Neural-network predictions for materials that may not exist (not calculations)

We ran ML-r2SCAN+rVV10 on In2CrIO6 [C2/c] and found that its estimated E<sub>gap</sub> is 1.40 eV.
We ran ML-r2SCAN+U on Li<sub>4</sub>Mo<sub>3</sub>O<sub>8</sub> [C2] and found that its estimated E<sub>gap</sub> is 1.58 eV.
We ran ML-r2SCAN meta-GGA on AlNiTi<sub>2</sub>Y [Pmm2] and found that its estimated E<sub>gap</sub> is 0.00 eV.
When Mg<sub>3</sub>Se<sub>4</sub>Sn [R32] is calculated with ML-r2SCAN+rVV10, the estimated E<sub>gap</sub> is 1.21 eV.
When CuInMn<sub>2</sub>S<sub>4</sub> [I-42m] is calculated with ML-vdW-DF-cx, the estimated E<sub>gap</sub> is 0.62 eV.
We ran ML-r2SCAN+U on As<sub>2</sub>CoFe<sub>3</sub>O<sub>16</sub>P<sub>2</sub> [P-43m] and found that its estimated E<sub>gap</sub> is 2.35 eV.
We ran ML-r2SCAN+rVV10 on AlH<sub>4</sub>NNa<sub>4</sub> [Imm2] and found that its estimated E<sub>gap</sub> is 2.42 eV.
When LaMoN<sub>3</sub> [Pna2<sub>1</sub>] is calculated with ML-r2SCANh, the estimated E<sub>gap</sub> is 1.87 eV.